Within ML-DFT (r2SCAN), orthorhombic LiTa2Cr2AgS8 (Imma, #74) is found to have an intraband plasma frequency of 1.60 eV.